Estimated by a model fitted to DFT

surrogate HSE06 run on θ-Al2O3, K_i-K_i pair finished: binding energy (positive if they attract) (K_i(-1) + K_i(+1) → K_i–K_i(0)) = 1.25 eV
surrogate HSE06 run on HfZrO4 (Pc), Ge substituting for Hf and a single Hf vacancy on neighbouring sites, an ordered alloy (remark: shallow levels aren't counted) finished: 0/-1 ionization level above the VBM = 1.65 eV
ML-predicted r2SCAN run on rutile SnO2, I_O + V_O complex with charge +3 finished: kinetic barrier to long-range diffusion = 2.46 eV
ML-HSE06 run on 2H-WS2 (P63/mmc), nearest-neighbour pair of the S vacancy and interstitial Co (remark: shallow levels aren't counted) finished: ε(0/-1) − E_V = 1.15 eV
estimated HSE06 run on polar orthorhombic HfO2, first-neighbour pair formed by a single N interstitial and the Hf monovacancy (remark: shallow levels aren't counted) finished: transition level for +1/-1 relative to the VBM = 2.03 eV
ML-estimated HSE06 run on cubic BN, 1NN complex of a single Y atom replacing B with one Ta atom in place of a host B atom finished: binding energy (attraction positive) for Ta_B(+2) + Y_B(0) → Ta_B–Y_B(+2) = 0.52 eV
ML-predicted HSE06 run on wurtzite ZnO (P63mc), Te in place of one O atom beside C replacing an O atom finished: binding energy with pair and constituents neutral = 0.75 eV
ML-HSE06 run on 4H-SiC, Ga atom occupying a C site next to S at a Si site finished: complex binding energy for total charge 0 = 1.72 eV
ML-predicted HSE06 run on wurtzite AlN (P63mc), 1NN complex of one Fe atom in place of a host Al atom with a single Fe atom replacing Al (remark: shallow levels aren't counted) finished: position of the 0/-1 level above the VBM = 3.33 eV
ML-HSE06 run on silicon, interstitial C directly beside substitutional Ag on the Si site finished: energy gain upon Ag_Si(-1) + C_i(-1) → Ag_Si–C_i(-2) = 1.48 eV
ML-HSE06 run on diamond-cubic Ge, Sb_Ge-Ti_Ge pair finished: binding energy for Sb_Ge(+1) + Ti_Ge(0) → Sb_Ge–Ti_Ge(+1) = 0.13 eV
surrogate HSE06 run on zinc-blende ZnS, complex of the F_S substitutional defect and the Na_Zn substitutional defect at nearest-neighbour separation finished: binding energy (Fermi level at mid-gap) = 1.37 eV
ML-predicted HSE06 run on C-type Y2O3, interstitial Fe next to interstitial O finished: stabilization energy of the pair in Fe_i(+1) + O_i(0) → Fe_i–O_i(+1) = 1.59 eV
ML-estimated HSE06 run on zinc-blende BAs, arsenic atom occupying a boron site paired with a Ti_B substitution (remark: shallow levels aren't counted) finished: depth of the +2/+1 level below the CBM = 1.2 eV
surrogate HSE06 run on baddeleyite (ZrO2), substitutional Ag on the Zr sublattice next to a V_O vacancy finished: complex binding energy for total charge +1 = 1.5 eV
surrogate HSE06 run on MgO (Fm-3m), Al on the Mg sublattice next to an extra Cu atom between lattice sites finished: binding energy (positive if they attract) (Al_Mg(+1) + Cu_i(-1) → Al_Mg–Cu_i(0)) = 0.95 eV